Machine-learning estimates, not calculations

monoclinic HfO2 [P21/c], complex of a C_Hf substitution and Sn at a Hf site | ML-estimated HSE06 | energy gain upon C_Hf(+2) + Sn_Hf(0) → C_Hf–Sn_Hf(+2) 0.5 eV
3C-SiC, Co at a Si site beside a Be atom occupying a Si site | surrogate HSE06 | neutral binding energy 1.1 eV
bixbyite Y2O3, Cl on O's site next to Sc on Y's site | ML-HSE06 | pair binding energy at total charge +3 0.47 eV
sinoite (Si2N2O), B on Si's site next to interstitial Cr | ML-HSE06 | binding energy for E_F pinned at the valence band's top 1.53 eV